At the ML-r2SCAN level, Ca6VN5 (P63/mcm, no. 193) shows a hole density of states mass of 9.4 m_e.
According to ML-r2SCAN+rVV10, PdIN (P21/c) has a hole density of states mass of 2.34 m_e.
According to ML-r2SCAN, Sc3AlInGa8Fe3O24 (P21/m, no. 11) has a hole density of states mass of 5.9 m_e.
At the ML-r2SCAN+rVV10 level, AgAuI4 (C2/c, no. 15) shows a hole density of states mass of 2.34 m_e.
At the ML-r2SCAN+rVV10 level, Sr2CaAl2P4 (C2/m, no. 12) shows a hole density of states mass of 1.42 m_e.
According to ML-r2SCAN+U, PaMn2V4OsO12 (P-1) has a hole density of states mass of 6.2 m_e.
At the ML-r2SCAN+rVV10 level, K2CeTcAg2Br12 (Fm-3m, no. 225) shows a hole density of states mass of 5.0 m_e.
At the ML-r2SCAN+rVV10 level, MgSeO3·6H2O (R3, no. 146) shows a hole density of states mass of 13.6 m_e.